Output of a DFT surrogate for materials that may not exist (not simulated directly):

With ML-r²SCAN, we obtain for an isolated Ga impurity in Zr (space group P6_3/mmc, No. 194) a heat of solution with respect to the pure elemental solute of -0.88 eV.
With ML-r2SCAN+rVV10, we obtain for WC(11-20) deposited on BaAg5(11-21) (remark: this method failed a lab check) an ideal work of separation (W_sep) of 2.32 J/m2.
Calculations on Ca2Ga4Si5O18 (space group Cccm) with ML-r²SCAN yield a r2SCAN-calculated ε_inf of 2.60.
Calculations on a neutral vacant Al site (Va_Al) in La2Cu2Al (space group P4/mbm, No. 127) (Al-rich chemical potentials) with ML-r²SCAN yield a formation enthalpy of 1.51 eV.